ML-HSE06 gives the (100) surface of Ba2SnSe2S2 (C2/c) (from the bulk band edges) an electron affinity of 2.68 eV.
ML-r2SCAN+U gives GaFeBa₂O₅(001) (Pnma, No. 62) (from the bulk band edges) an electron affinity of 2.24 eV.
ML-r2SCAN predicts that the (111) surface of Mg3FeInN4 (P2/m) (from the bulk band edges) has an electron affinity of 2.85 eV.
ML-r2SCAN+rVV10 predicts that strontium telluride(10-11) (P6₃/mmc, No. 194) (from the bulk band edges) has an electron affinity of 2.28 eV.
ML-r2SCAN predicts that MnZn₂Si₃Pd₂O₁₂(010) (Cmmm, No. 65) (from the bulk band edges) has an electron affinity of 5.47 eV.
ML-HSE06 gives BaK₃NaB₆O₁₂(0001) (R-3, No. 148) (from the bulk band edges) an electron affinity of -0.82 eV.
ML-HSE06 gives NiSn₄O₅(101) (C2/m, No. 12) (from the bulk band edges) an electron affinity of 3.41 eV.
ML-HSE06 predicts that Be₂ZnN₂(110) (Cmc2₁, No. 36) (from the bulk band edges) has an electron affinity of 1.64 eV.
ML-HSE06 gives bismuth oxide(11-20) (P-3m1, No. 164) (from the bulk band edges) an electron affinity of 3.13 eV.
ML-r2SCAN+rVV10 gives ScSbS₃(101) (Pnma, No. 62) (from the bulk band edges) an electron affinity of 3.97 eV.
ML-r2SCAN+U predicts that the (100) surface of Ca2Ni3O8 (C2/m) (from the bulk band edges) has an electron affinity of 1.84 eV.
ML-HSE06 predicts that AlCuTeSe(011) (I2₁2₁2₁, No. 24) (from the bulk band edges) has an electron affinity of 3.77 eV.